Surrogate-model predictions

{"compound": "Pd(110)/TiSi2(001) [Fddd]", "method": "estimated r2SCAN+rVV10", "work of separation [J/m²]": 4.2}
{"compound": "Zr2Si(001)/NbTe4(100)", "method": "estimated r2SCAN+rVV10", "work of separation [J/m²]": 2.9}